1. AuRh2Ce in P4/mmm: ML-r2SCAN meta-GGA free-carrier plasma frequency 4.27 eV
2. Ni13Be2Ca3 in R-3m: ML-r2SCAN meta-GGA free-carrier plasma frequency 3.01 eV
3. ZrInNiSe3 in P-43m: ML-r2SCAN meta-GGA free-carrier plasma frequency 1.52 eV
4. Ga8Pd3 in C2/m: ML-r2SCAN meta-GGA free-carrier plasma frequency 4.84 eV
5. Ni4TaHfB4 in P4/mmm: ML-r2SCAN meta-GGA free-carrier plasma frequency 4.66 eV
6. GaZrSc2 in Fm-3m: ML-r2SCAN, from the Fermi surface mean plasma frequency 3.39 eV
7. AsWRhAu in Cm: ML-r2SCAN meta-GGA free-carrier plasma frequency 3.72 eV
8. VCoAgSc in F-43m: ML-r2SCAN meta-GGA free-carrier plasma frequency 2.48 eV
9. Pd5In2Zn in I4/mmm: ML-r2SCAN meta-GGA free-carrier plasma frequency 5.61 eV
10. PbLiPd6Ba2 in C2/m: ML-r2SCAN meta-GGA free-carrier plasma frequency 2.65 eV
11. Pd2LaGe3 in Cmcm: ML-r2SCAN meta-GGA free-carrier plasma frequency 3.53 eV
12. Mo3Nb9Zr3Mg in Imm2: ML-r2SCAN, from the Fermi surface mean plasma frequency 3.89 eV
13. Rh3La2Sb in R-3m: ML-r2SCAN meta-GGA free-carrier plasma frequency 4.09 eV
14. GaZn5Ba6 in Cmmm: ML-r2SCAN meta-GGA free-carrier plasma frequency 3.52 eV
15. Mg2AlZnCu2 in Cm: ML-r2SCAN meta-GGA free-carrier plasma frequency 6.11 eV
16. Zr4C2S in R-3m: ML-r2SCAN meta-GGA free-carrier plasma frequency 2.63 eV